Surrogate-model predictions

At the estimated r2SCAN+rVV10 level, Bi$_2$Ir$_2$O$_7$(110) grown on Ti$_3$AlC(110) shows a work per unit area to separate the interface into two free surfaces of 5.9 J m⁻².

According to estimated r2SCAN+rVV10, Re(0001)/La$_2$SiO$_5$(100) (remark: this method failed a lab check: a work of adhesion's change between two substrates) has a reversible work per unit area to separate the interface into two free surfaces of 1.3 J m⁻².

According to estimated r2SCAN+rVV10, ZrSi$_2$(010) grown on Ba$_3$As$_2$O$_8$(01$\bar{1}$2) (remark: this method failed a lab check: work of separation) has a work per unit area to separate the interface into two free surfaces of 1.1 J m⁻².

According to estimated r2SCAN+rVV10, TaRu(101) grown on Na(100) has a work per unit area to separate the interface into two free surfaces of 1.4 J m⁻².